Machine-learning estimates, not calculations

We ran estimated r²SCAN+rVV10 on the monoclinic Ta₆S(100)/body-centered cubic Mo(110) interface and found that its work of separation is 4.53 J/m^2.
When V(110) deposited on Ti-terminated Ti₅Si₃(101̄1) (Mn5Si3 structure) is calculated with estimated r²SCAN+rVV10 (remark: this method has passed no lab check, and failed one on pairs that react), the work of separation is 4.17 J/m^2.
We ran estimated r²SCAN+rVV10 on the orthorhombic OsAs₂(010)/orthorhombic TlF(001) interface and found that its work of separation is 0.64 J/m^2.
When La(111) deposited on ScB₂(101̄1) (aluminium diboride structure) is calculated with estimated r²SCAN+rVV10 (remark: this method has passed no lab check, and failed one on pairs that react), the work of separation is 2.37 J/m^2.
When Ba(110) on GaN(11−20) (wurtzite structure) is calculated with estimated r²SCAN+rVV10 (remark: this method failed its lab check), the work of separation is 1.48 J/m^2.
When Au(111) on Zr-ended SrZrO3(010) (orthorhombic perovskite structure) is calculated with estimated r²SCAN+rVV10 (remark: this method failed a lab check: a work of adhesion's change between two substrates), the work of separation is 0.96 J/m^2.
We ran estimated r²SCAN+rVV10 on Ru(0001) deposited on Ti-terminated Ti₃AlC₂(0001) (312 MAX structure) (remark: this method has passed no lab check, and failed one on pairs that react) and found that its work of separation is 5.51 J/m^2.
When R-3c ScBO3(10-11) on Pnma Ca2Sn(100) is calculated with estimated r²SCAN+rVV10, the work of separation is 1.16 J/m^2.
We ran estimated r²SCAN+rVV10 on Fd-3m Ti2C(110) on R-3m Ca2AsI(10-14) (remark: this method failed a lab check: work of separation) and found that its work of separation is 1.4 J/m^2.
We ran estimated r²SCAN+rVV10 on the orthorhombic InPO₄(001)/orthorhombic SnS(100) interface and found that its work of separation is 0.79 J/m^2.
When the cubic CeO₂(110)/orthorhombic Ca₂SnO₄(101) interface is calculated with estimated r²SCAN+rVV10, the work of separation is 1.46 J/m^2.
When I41/amd Sn(100) on Pnma K2SO4(100) is calculated with estimated r²SCAN+rVV10 (remark: this method failed a lab check: work of separation), the work of separation is 0.2 J/m^2.
We ran estimated r²SCAN+rVV10 on the orthorhombic V₂B₃(010)/tetragonal ZnGa₂Te₄(100) interface (remark: this method failed a lab check: work of separation) and found that its work of separation is 1.91 J/m^2.
We ran estimated r²SCAN+rVV10 on the rhombohedral MgPSe₃(0001)/tetragonal Ca₄As₂O(001) interface and found that its work of separation is 0.39 J/m^2.
We ran estimated r²SCAN+rVV10 on the tetragonal CoPt(100)/cubic PtAl(110) interface and found that its work of separation is 3.66 J/m^2.
We ran estimated r²SCAN+rVV10 on the cubic SrZrO₃(110)/hexagonal WSe₂(0001) interface and found that its work of separation is 0.35 J/m^2.
We ran estimated r²SCAN+rVV10 on the anti-ThCr2Si2-type Gd₂BiO₂(101)/CuAu-type NbIr(110) interface and found that its work of separation is 2.63 J/m^2.
We ran estimated r²SCAN+rVV10 on Pm-3n W(100) on Fd-3m Si(100) (remark: this method failed a lab check: work of separation) and found that its work of separation is 4.43 J/m^2.
When the hexagonal MoN(101̄0)/cubic Cu₃Au(100) interface is calculated with estimated r²SCAN+rVV10, the work of separation is 3.07 J/m^2.
When the cubic ZrN(100)/cubic ScPtSb(100) interface is calculated with estimated r²SCAN+rVV10 (remark: this method failed a lab check: work of separation), the work of separation is 1.88 J/m^2.
We ran estimated r²SCAN+rVV10 on the cubic SnTe(100)/cubic Mg₃NF₃(100) interface and found that its work of separation is 0.51 J/m^2.
We ran estimated r²SCAN+rVV10 on the tetragonal HgCdTe₂(001) [zincblende (100)]/cubic GeTe(100) interface and found that its work of separation is 0.29 J/m^2.
We ran estimated r²SCAN+rVV10 on AgMg(110) on B-ended ScB2(11−21) (aluminium diboride structure) (remark: this method has passed no lab check, and failed one on pairs that react) and found that its work of separation is 2.45 J/m^2.
When I-42d AgAlS2(101) on P4/nmm PbClF(001) is calculated with estimated r²SCAN+rVV10, the work of separation is 0.37 J/m^2.